cubic Ag12 Ge1 Y4 (Im-3m) by ML-r²SCAN → bulk resistivity × electron mean free path 24.8 ×10⁻¹⁶ Ω m²
IrMnNi2 (R-3m) by ML-r²SCAN → bulk resistivity × electron mean free path 9.8 ×10⁻¹⁶ Ω m²
SbY2Ni3Al3 (Amm2) by ML-r²SCAN → bulk resistivity × electron mean free path 18.5 ×10⁻¹⁶ Ω m²
trigonal Al2 Cr2 Fe1 Mn1 V12 (P3m1) by ML-r²SCAN → bulk resistivity × electron mean free path 18.2 ×10⁻¹⁶ Ω m²
tetragonal Mg4 Na1 Pd5 (P4/mmm) by ML-r²SCAN → bulk resistivity × electron mean free path 12.7 ×10⁻¹⁶ Ω m²
LaPtGa3 (I4mm) by ML-r²SCAN → bulk resistivity × electron mean free path 14.4 ×10⁻¹⁶ Ω m²
tetragonal Mg1 Ni9 Y2 (I4mm) by ML-r²SCAN → bulk resistivity × electron mean free path 16.3 ×10⁻¹⁶ Ω m²
hexagonal Cu1 Ge2 Mg3 Sc3 (P-62m) by ML-r²SCAN → bulk resistivity × electron mean free path 56.5 ×10⁻¹⁶ Ω m²
monoclinic Al2 As3 Bi2 Ga1 Mg4 (Cm) by ML-r²SCAN+rVV10 → bulk resistivity × electron mean free path 297 ×10⁻¹⁶ Ω m²
orthorhombic Nb1 Sb1 V2 (Ama2) by ML-r²SCAN → bulk resistivity × electron mean free path 37.6 ×10⁻¹⁶ Ω m²
orthorhombic Ir3 La17 Mg3 Sn9 (Amm2) by ML-r²SCAN → bulk resistivity × electron mean free path 66 ×10⁻¹⁶ Ω m²
monoclinic Ca11 Pr1 (Cm) by ML-r²SCAN → bulk resistivity × electron mean free path 39.6 ×10⁻¹⁶ Ω m²
hexagonal Cr3 Ir6 Mn1 Zn6 Zr2 (P6_3mc) by ML-r²SCAN → bulk resistivity × electron mean free path 34.2 ×10⁻¹⁶ Ω m²
monoclinic ordered La4ZrIn0.5Ga1.5 (C2/m) by ML-r²SCAN → bulk resistivity × electron mean free path 32.5 ×10⁻¹⁶ Ω m²
rhombohedral Be1 S8 Sc3 Zn3 (R-3m) by ML-r²SCAN → bulk resistivity × electron mean free path 42.3 ×10⁻¹⁶ Ω m²
Ca2Cu5Co2 (P4mm) by ML-r²SCAN → bulk resistivity × electron mean free path 19.7 ×10⁻¹⁶ Ω m²